# Approximate values from a learned model for real and hypothetical materials (not calculations)

[ML-DFT-r2SCAN] SmCuTeS (Pbca, No. 61): isochoric specific heat at 298 K = 0.253 J/(g K)
[ML-DFT-r2SCAN] Ag2Ca3Ge3O10 (C2/c, No. 15): isochoric specific heat at 298 K = 0.494 J/(g K)
[ML-DFT-r2SCAN] hafnium zinc nitride (Hf2ZnN) (R-3m, No. 166): isochoric specific heat at 298 K = 0.200 J/(g K)
[ML-r2SCAN+rVV10] AsS2 (C2/m, No. 12): isochoric specific heat at 298 K = 0.487 J/(g K)
[ML-DFT-r2SCAN] AgV2S3 (P-3m1): isochoric specific heat at 298 K = 0.439 J/(g K)
[ML-DFT-r2SCAN] titanium hafnium boride (TiHf2B4) (Immm, No. 71): isochoric specific heat at 298 K = 0.273 J/(g K)
[ML-DFT-r2SCAN] SrZnB2S5 (C2, No. 5): isochoric specific heat at 298 K = 0.543 J/(g K)
[ML-DFT-r2SCAN] BaCu6Hg4Ir3S14 (P21/c, No. 14): isochoric specific heat at 298 K = 0.270 J/(g K)